A fitted model's guesses for known or invented materials:

At the ML-r2SCAN+rVV10 level, Fddd Sc2Se3(001) on P212121 Ag2SiO3(011) shows an interfacial dipole of 0.6 eV.

At the ML-r2SCAN+rVV10 level, a film of NbC(100) (Fm-3m) on Si(110) (Fd-3m), coincidence cell 4 shows an interfacial dipole of -1.4 eV.

According to ML-r2SCAN+rVV10, P63/m Nb3Te4(10-10) on P41212 CO2(001) has an interfacial dipole of -1.2 eV.

At the ML-r2SCAN+rVV10 level, I4/mmm Mn2Au(001) on Pn-3m Cu2O(110) shows an interfacial dipole of 0.0 eV.

According to ML-r2SCAN+rVV10, a film of AuZn(100) (Pm-3m) on Cs2O(0001) (R-3m) has an interfacial dipole of 2.9 eV.

According to ML-r2SCAN+rVV10, a film of KCl(110) (Fm-3m) on AlN(10-10) (P63mc), coincidence cell 2 has an interfacial dipole of -1.6 eV.

At the ML-r2SCAN+rVV10 level, a film of RuAl2(101) (Fddd) on BaTiO3(11-20) (R3m) shows an interfacial dipole of 1.0 eV.

At the ML-r2SCAN+rVV10 level, R-3c Fe2O3(10-11) on P21/c HfO2(11-1) shows an interfacial dipole of 0.0 eV.

At the ML-r2SCAN+rVV10 level, a film of CaHBr(001) (P4/nmm) on LaSeF(10-10) (P63/mmc) shows an interfacial dipole of -0.1 eV.

At the ML-r2SCAN+rVV10 level, a film of Ba4As2O(001) (I4/mmm) on BeTe(110) (F-43m) shows an interfacial dipole of -0.8 eV.

At the ML-r2SCAN+rVV10 level, a film of PtSi(100) (Pnma) on Ge(111) (Fd-3m) shows an interfacial dipole of 0.2 eV.

According to ML-r2SCAN+rVV10, a film of Ag2O(110) (Pn-3m) on ZnSe(110) (F-43m), coincidence cell 2 has an interfacial dipole of -0.8 eV.

At the ML-r2SCAN+rVV10 level, a film of ScNbO4(110) (P2/c) on Ge(110) (Fd-3m) shows an interfacial dipole of -0.8 eV.

At the ML-r2SCAN+rVV10 level, a film of HfTe3(001) (P21/m) on ZnO(100) (Fm-3m) shows an interfacial dipole of -0.3 eV.

At the ML-r2SCAN+rVV10 level, Ccce AuSn4(110) on Pnma SrH2(001), fit 2 shows an interfacial dipole of 1.7 eV.

At the ML-r2SCAN+rVV10 level, a film of Ge2As2Te5(0001) (P-3m1) on AgGaS2(101) (I-42d) shows an interfacial dipole of -0.7 eV.